Crystal, Space group, Case, Functional, Result
orthorhombic Y3RhO, No. 63, (311) surface plane, ML-r2SCAN, adsorption energy of H by r2SCAN -1.12 eV
post-perovskite CaIrO3, -, (130) surface plane, ML-RPBE, adsorption energy of Cl by RPBE -1.02 eV
trigonal LiBiS2, No. 156, (10-10) surface plane, ML-RPBE, adsorption energy of OH by RPBE 0.89 eV
RhTe3, Pnma, (001) surface, ML-RPBE, adsorption energy of H by RPBE 0.06 eV
tetragonal NaIn10Sn8Bi2, No. 139, (103) surface plane, "ML-BEEF-vdW, on RPBE's structures", adsorption energy of S by BEEF-vdW -0.66 eV
Hf2ZrGe2, P4/mbm, (211) surface, ML-r2SCAN, adsorption energy of F by r2SCAN -3.03 eV
Ir6Mn2La8I, C2/m, (001) surface, an ML model of the study of adsorption in HSE06 (starting from r2SCAN's structures), adsorption energy of H by HSE06 -0.77 eV
monoclinic Ca4Si3NiSn3Pd6, No. 6, (100) surface plane, ML-RPBE, adsorption energy of O by RPBE -1.08 eV
tetragonal RhIrSi, No. 131, (001) surface plane, ML-RPBE, adsorption energy of H by RPBE -0.38 eV
ZrNiSn, P-62m, (10-10) surface, ML-RPBE, adsorption energy of N by RPBE -1.71 eV
cubic HfBi2, No. 205, (111) surface plane, ML-r2SCAN, adsorption energy of H by r2SCAN -0.34 eV
monoclinic Zn2CdO3, No. 14, (010) surface plane, ML-RPBE, adsorption energy of C by RPBE 4.12 eV
tetragonal Ag3Au12Zn, No. 123, (001) surface plane, ML-RPBE, adsorption energy of H by RPBE 0.29 eV
orthorhombic HoRhSi, No. 62, (101) surface plane, ML-RPBE, adsorption energy of S by RPBE -2.36 eV
hexagonal Yb4SiC3, No. 194, (10-10) surface plane, ML-RPBE, adsorption energy of C by RPBE 2.46 eV
trigonal Nb6Sn3C4, No. 162, (11-20) surface plane, ML-RPBE, adsorption energy of H by RPBE -0.53 eV
monoclinic Ca4Ru2O9, No. 14, (100) surface plane, ML-r2SCAN, adsorption energy of H by r2SCAN -1.11 eV
hexagonal ZrB2, No. 191, (10-13) surface plane, ML-RPBE, adsorption energy of H by RPBE -0.92 eV
Co3AuIn, Fmmm, (131) surface, ML-r2SCAN, adsorption energy of H by r2SCAN -0.51 eV
orthorhombic LaMoO3, No. 62, (101) surface plane, an ML model of the study of adsorption in HSE06 (starting from r2SCAN's structures), adsorption energy of H by HSE06 -0.75 eV
rhombohedral AlCo9Sn3P3, No. 160, (10-14) surface plane, an ML model of the study of adsorption in HSE06+D4 (starting from r2SCAN's structures), adsorption energy of Cl by HSE06+D4 -1.66 eV
tetragonal Zr2MoRh, No. 123, (001) surface plane, ML-RPBE, adsorption energy of CO by RPBE -2.59 eV
Ca4O3, Pmm2, (010) surface, an ML model of the study of adsorption in HSE06+D4 (starting from r2SCAN's structures), adsorption energy of H by HSE06+D4 -1.10 eV
trigonal MgTa8Ni8Ag10Pt19, No. 164, (0001) surface plane, an ML model of the study of adsorption in HSE06+D4 (starting from r2SCAN's structures), adsorption energy of H by HSE06+D4 -0.11 eV
tetragonal V3Mo2Pd, No. 123, (111) surface plane, an ML model of the study of adsorption in HSE06 (starting from r2SCAN's structures), adsorption energy of S by HSE06 -3.27 eV
BaPdAs, I41md, (103) surface, ML-RPBE, adsorption energy of O by RPBE -0.09 eV
Sc6Co2Si, Immm, (101) surface, ML-r2SCAN, adsorption energy of H by r2SCAN -1.23 eV
hexagonal Li3Ca2Mg2Sn3Bi11, No. 187, (10-10) surface plane, ML-RPBE, adsorption energy of OH by RPBE -0.81 eV
LaDy2SeS2, P-6, (10-10) surface, an ML model of the study of adsorption in HSE06 (starting from r2SCAN+rVV10's structures), adsorption energy of H by HSE06 -1.13 eV
hexagonal Rh, No. 194, (10-10) surface plane, ML-RPBE, adsorption energy of N by RPBE -0.13 eV
orthorhombic ZnPtO3, No. 62, (011) surface plane, an ML model of the study of adsorption in HSE06+D4 (starting from r2SCAN's structures), adsorption energy of H by HSE06+D4 -1.67 eV
tetragonal Cs2Ti3V6C24, No. 115, (110) surface plane, ML-RPBE, adsorption energy of S by RPBE -1.31 eV